Estimates, from a fitted model

# ML-estimated total thermal conductivity [W/m·K]; ML-estimated enthalpy of formation from the elements [eV/atom]; ML-estimated volume per atom [Å³]; ML-estimated Debye temperature θ_D [kelvins]
SrSnS3 = 1.02 -1.32 23 290
NiSb₃ = 21.3 -0.17 23 240
CdIn₂GeS₆ = 1.36 -0.69 24 230
RbKAs = 0.78 -0.53 36 170
AgSnLaS₄ = 0.79 -1.17 23 240
Li₈GeS₆ = 3.01 -1.33 17.0 420
CMnNBr = 3.01 -0.29 20 200
MgAg₂GeSe₄ = 0.51 -0.54 25 190
La0.8Nd1.2Si2O7 = 1.53 -3.56 13.0 450
Sr₃Si₂Se₄ = 1.17 -1.52 28 240
NaEuTi₂O₆ = 2.96 -3.25 11.5 560
BeAg₂Cl₄ = 0.413 -1.10 23 140
CsSn₀.₉Ge₀.₁Br₃ = 0.472 -1.35 38 140
ScH3Si3O6 = 3.45 -2.34 13.0 430
KCdBi = 1.34 -0.36 35 140
Ba₃Li₇ErGe₃S₁₄ = 1.40 -1.53 22 300